{"formula": "Cs2RbCa2Cl7", "sg": "I4/mmm", "xc": "ML-r²SCAN+rVV10 shifted to the HSE06 gap", "direct absorption coefficient at 589 nm [per μm]": 0}
{"formula": "NiH₂O₂", "sg": "C2/m", "xc": "ML-r²SCAN+U+rVV10 shifted to the HSE06 gap", "direct absorption coefficient at 589 nm [per μm]": 0}
{"formula": "Cs2CdIBr2F", "sg": "Iba2", "xc": "ML-r²SCAN+rVV10 shifted to the HSE06 gap", "direct absorption coefficient at 589 nm [per μm]": 0}
{"formula": "N32O30Si2", "sg": "P-1", "xc": "ML-r²SCAN+rVV10 shifted to the HSE06 gap", "direct absorption coefficient at 589 nm [per μm]": 0}
{"formula": "lizardite-2H1 (Mg₃Si₂O₅(OH)₄)", "xc": "ML-r²SCAN+rVV10 shifted to the HSE06 gap", "direct absorption coefficient at 589 nm [per μm]": 0}
{"formula": "Ba₂SrBeO₄", "sg": "P2₁/m", "xc": "ML-r²SCAN+rVV10 shifted to the HSE06 gap", "direct absorption coefficient at 589 nm [per μm]": 0}
{"formula": "HBaGdS₃", "sg": "Cmcm", "xc": "ML-r²SCAN shifted to the HSE06 gap", "direct absorption coefficient at 589 nm [per μm]": 0}
{"formula": "GdYMnO₄", "sg": "P2", "xc": "ML-r²SCAN+U shifted to the HSE06 gap", "direct absorption coefficient at 589 nm [per μm]": 0}
{"formula": "Si₁₂H₆Br₄", "sg": "C2/c", "xc": "ML-r²SCAN+rVV10 shifted to the HSE06 gap", "direct absorption coefficient at 589 nm [per μm]": 0}
{"formula": "C₁₆H₁₀N₄", "sg": "P1̄", "xc": "ML-r²SCAN+rVV10 shifted to the HSE06 gap", "direct absorption coefficient at 589 nm [per μm]": 0}
{"formula": "C₂₉H₂₀CoN₂O₃P", "sg": "C2", "xc": "ML-r²SCAN+rVV10 shifted to the HSE06 gap", "direct absorption coefficient at 589 nm [per μm]": 0}
{"formula": "K2SrPH", "sg": "P4/mmm", "xc": "ML-r²SCAN+rVV10 shifted to the HSE06 gap", "direct absorption coefficient at 589 nm [per μm]": 1}
{"formula": "Ag₃LiNp₂S₆", "sg": "C2/m", "xc": "ML-r²SCAN+rVV10 shifted to the HSE06 gap", "direct absorption coefficient at 589 nm [per μm]": 2}
{"formula": "AuMoO₂", "sg": "P6₃/mmc", "xc": "ML-r²SCAN shifted to the HSE06 gap", "direct absorption coefficient at 589 nm [per μm]": 11}
{"formula": "Sr₂TmCu₂GaO₇", "sg": "Ima2", "xc": "ML-r²SCAN shifted to the HSE06 gap", "direct absorption coefficient at 589 nm [per μm]": 0}
{"formula": "C30Li20Cd3N14S12", "sg": "P-1", "xc": "ML-r²SCAN+rVV10 shifted to the HSE06 gap", "direct absorption coefficient at 589 nm [per μm]": 0}